Rough figures, taken from calculations and perturbed at random

| Crystal | Symmetry | System | Theory | Result |
|---|---|---|---|---|
| C | Fd$\bar{3}$m | pair made of substitutional Ge and a single vacancy | approximate HSE06 | complex binding energy for neutral pair from neutral constituents (energy cost of separating the pair) 6.16 eV |
| monoclinic ZrO$_2$ | P2$_1$/c | pair made of La incorporated on the Zr sublattice and Sc incorporated on the Zr sublattice | approximate HSE06 | complex binding energy for E$_F$ at the CBM (energy cost of separating the pair) -0.33 eV |